Estimates for ideal, clean interfaces

* orthorhombic perovskite NaMgF3(101) deposited on hexagonal MgTe(11-20): surrogate r2SCAN+rVV10 W_sep 0.69 J/m2
* brookite-type TiO2(001)–Hf(0001) interface: surrogate r2SCAN+rVV10 (remark: this method failed a lab check: a work of adhesion's change between two substrates) W_sep 2.9 J/m2
* CsCl-type ThTe(111) deposited on hexagonal ZrNi3(0001): surrogate r2SCAN+rVV10 W_sep 3.52 J/m2
* hexagonal YGa2(10-11) deposited on stannite Ag2ZnSnS4(001): surrogate r2SCAN+rVV10 (remark: this method failed a lab check: work of separation) W_sep 1.19 J/m2
* Pm-3m CoAl(110) on Pnma CaTiO3(001): surrogate r2SCAN+rVV10 (remark: this method failed a lab check: work of separation) W_sep 1.18 J/m2
* C15 HfMo2(110) deposited on orthorhombic NaAlF4(010): surrogate r2SCAN+rVV10 (remark: this method failed a lab check: work of separation) W_sep 0.6 J/m2
* cubic ZnSe(110) deposited on orthorhombic P(010): surrogate r2SCAN+rVV10 W_sep 0.24 J/m2
* cubic GaP(111)A deposited on orthorhombic GeSe(100): surrogate r2SCAN+rVV10 W_sep 0.72 J/m2
* tetragonal TaO2(110) deposited on bcc K(110): surrogate r2SCAN+rVV10 W_sep 0.92 J/m2
* cubic RbH(100) deposited on trigonal SrMg2N2(0001): surrogate r2SCAN+rVV10 W_sep 0.4 J/m2
* tetragonal CrO2(100) deposited on bcc W(110): surrogate r2SCAN+rVV10 W_sep 2.76 J/m2
* L12 ScRh3(111) deposited on tetragonal Zr2Ni(110): surrogate r2SCAN+rVV10 W_sep 4.8 J/m2
* R-3m B6As(01-12) on P-3m1 La2O2S(0001): surrogate r2SCAN+rVV10 W_sep 1.62 J/m2
* Mo-ended Mo3Si(110)–Ir(001) interface: surrogate r2SCAN+rVV10 (remark: this method has passed no lab check, and failed one on pairs that react) W_sep 5.93 J/m2
* bcc Li(111) deposited on tetragonal Ta2Ni(110): surrogate r2SCAN+rVV10 W_sep 2.59 J/m2
* orthorhombic Cu2SnTe3(101) deposited on cubic AcH2(111): surrogate r2SCAN+rVV10 W_sep 1.4 J/m2